Calculated results with some random noise added

| crystal | space group | system | method | remark | result |
|---|---|---|---|---|---|
| tetragonal SnO | P4/nmm | vanadium diffusing interstitially, q = +3 | approximate r2SCAN | The search reached its limit of time before it had tried every likely hop, so a lower path is likelier than usual; r2SCAN's barrier changed by +0.93 eV from the smaller supercell to the larger, so it may not be converged in the cell's size; The lowest form's or the saddle's largest moves, in the smaller cell and then in HSE06, add up to over 0.8 Å, so HSE06's value is less sure | migration barrier (within the (0 0 1) plane) 1.68 eV |
| HfO2 | - | Sn in interstitial configuration with charge +4, polar orthorhombic | approximate r2SCAN | r2SCAN's barrier changed by +0.41 eV from the smaller supercell to the larger, so it may not be converged in the cell's size | energy barrier for diffusion (excluding formation) (along [0 0 1]) 2.5 eV |
| ZnS | F-43m | magnesium hopping via vacancies, zinc-blende, on Zn's site, paired with a vacancy of Zn, charge -2 | approximate HSE06 | - | hopping barrier for long-range diffusion (in all three dimensions) 1.31 eV |
| In2O3 | - | Ar interstitial in charge state 0, bixbyite | approximate HSE06 | - | migration barrier (in all three dimensions) 2.14 eV |
| rutile TiO2 | - | vacancy-mediated N_O (V_O partner), q = +1 | approximate r2SCAN | The test that the top is a first-order saddle didn't settle | migration barrier (in all three dimensions) 0.96 eV |
| ZnTe | F-43m | interstitial magnesium diffusion, zinc-blende, charge +2 | approximate HSE06 | - | migration enthalpy (in all three dimensions) 0.98 eV |
| zinc-blende GaSb | - | W_i [0] | approximate r2SCAN | At the highest saddle the closed shell isn't the lowest electronic state; If the spin changes on the way, to 2 unpaired electrons, the barrier in r2SCAN in the smaller cell could be as low as 1.24 eV; In r2SCAN, in the smaller cell, this record's own spin lies at only 1.50 eV at the highest saddle of the path with 2 unpaired electrons; If the spin changes on the way, to 4 unpaired electrons, the barrier in HSE06 could be as low as 1.10 eV | rate-limiting migration barrier (in all three dimensions) 2.34 eV |
| ZnSe | F-43m | Zn-site Sc with an adjacent Zn vacancy, q = -1, zinc-blende | approximate r2SCAN | - | migration barrier (in all three dimensions) 1.65 eV |